Output of a DFT surrogate for real and hypothetical materials (not calculations)

With ML-DFT-r2SCAN, we obtain for Si3Ni3Ag6Se8S4 in Fmm2, No. 42 a max. atomic-sphere spin moment ms of 1.22 Bohr magnetons.

With ML-DFT-r2SCAN, we obtain for La2Co2In in Cmmm a max. atomic-sphere spin moment ms of 1.67 Bohr magnetons.

With ML-DFT-r2SCAN, we obtain for Cr6Ba4O19 in I23, No. 197 a max. atomic-sphere spin moment ms of 1.34 Bohr magnetons.

With ML-DFT-r2SCAN, we obtain for Pd12Mn3Hf in P4/mmm, No. 123 a max. atomic-sphere spin moment ms of 4.21 Bohr magnetons.

Calculations on SrCuMnCl4 in Imma with ML-r2SCAN+U yield a max. atomic-sphere spin moment ms of 4.42 Bohr magnetons.

With ML-r2SCAN+U, we obtain for CuHf(BO3)2 in R-3 a max. atomic-sphere spin moment ms of 0.79 Bohr magnetons.

Calculations on SnCo2La2 in Cmmm, No. 65 with ML-DFT-r2SCAN yield a max. atomic-sphere spin moment ms of 1.66 Bohr magnetons.

With ML-DFT-r2SCAN, we obtain for CaVCu4Zn2 in P4/mmm a max. atomic-sphere spin moment ms of 1.44 Bohr magnetons.

With ML-DFT-r2SCAN, we obtain for Co4Zr4Si7 in I4/mmm, No. 139 a max. atomic-sphere spin moment ms of 0.47 Bohr magnetons.

Calculations on ZrNpCsTe5 in Pmma, No. 51 with ML-r2SCAN+rVV10 yield a max. atomic-sphere spin moment ms of 3.58 Bohr magnetons.

With ML-DFT-r2SCAN, we obtain for Ni3U6Zr11P19 in Pnma, No. 62 a max. atomic-sphere spin moment ms of 2.03 Bohr magnetons.

Calculations on CuNiPd2 in Fmmm, No. 69 with ML-DFT-r2SCAN yield a max. atomic-sphere spin moment ms of 0.94 Bohr magnetons.

Calculations on NbNiTe3 in P21/m, No. 11 with ML-r2SCAN+rVV10 yield a max. atomic-sphere spin moment ms of 0.44 Bohr magnetons.

With ML-DFT-r2SCAN, we obtain for Ni9CoCr2 in P4/mmm, No. 123 a max. atomic-sphere spin moment ms of 2.68 Bohr magnetons.

With ML-r2SCAN+U, we obtain for Li5MoO5 in Cmc21 a max. atomic-sphere spin moment ms of 0.51 Bohr magnetons.

Calculations on honeycomb-ordered Ni2Na3SbO6 with ML-r2SCAN+U yield a max. atomic-sphere spin moment ms of 1.73 Bohr magnetons.

Calculations on Li3Cu6Te4S8N3 in P3m1 with ML-DFT-r2SCAN yield a max. atomic-sphere spin moment ms of 0.33 Bohr magnetons.

With ML-r2SCAN+rVV10, we obtain for CrInSe3 in P21/m, No. 11 a max. atomic-sphere spin moment ms of 2.92 Bohr magnetons.

With ML-r2SCAN+U, we obtain for Co3Mn3As2Te16 in P1 a max. atomic-sphere spin moment ms of 3.86 Bohr magnetons.

Calculations on Co3Pt3Sb2O16 in C2/m with ML-r2SCAN+U yield a max. atomic-sphere spin moment ms of 2.86 Bohr magnetons.

With ML-r2SCAN+U, we obtain for Ti2Cr3Ac3Sr2O15 in Cmmm, No. 65 a max. atomic-sphere spin moment ms of 2.34 Bohr magnetons.

Calculations on Sn2CrMn2Ba3O12 in C2/m, No. 12 with ML-r2SCAN+U yield a max. atomic-sphere spin moment ms of 3.45 Bohr magnetons.

Calculations on Mg2VFe in P4/mmm with ML-DFT-r2SCAN yield a max. atomic-sphere spin moment ms of 2.62 Bohr magnetons.

With ML-r2SCAN+U+rVV10, we obtain for CsCrO3 in P-1 a max. atomic-sphere spin moment ms of 0.73 Bohr magnetons.

With ML-DFT-r2SCAN, we obtain for Ga6Mo2Ta in Immm, No. 71 a max. atomic-sphere spin moment ms of 0.41 Bohr magnetons.

With ML-DFT-r2SCAN, we obtain for Co3NiGa4 in P4/mmm a max. atomic-sphere spin moment ms of 0.84 Bohr magnetons.

With ML-r2SCAN+rVV10, we obtain for TlCrSnS4 in Pm a max. atomic-sphere spin moment ms of 2.73 Bohr magnetons.

With ML-r2SCAN+U, we obtain for TiVP3O12 in R3c, No. 161 a max. atomic-sphere spin moment ms of 0.80 Bohr magnetons.

Calculations on Y2Ni3Sb2Mo3O18 in P42nm, No. 102 with ML-r2SCAN+U yield a max. atomic-sphere spin moment ms of 1.67 Bohr magnetons.

With ML-DFT-r2SCAN, we obtain for Au3Co3Sc2Na4C3 in P4/mmm, No. 123 a max. atomic-sphere spin moment ms of 1.19 Bohr magnetons.

Calculations on VMoSe4 in P-6m2 with ML-r2SCAN+rVV10 yield a max. atomic-sphere spin moment ms of 0.94 Bohr magnetons.

With ML-DFT-r2SCAN, we obtain for MnMg3Se4 in P-43m, No. 215 a max. atomic-sphere spin moment ms of 4.33 Bohr magnetons.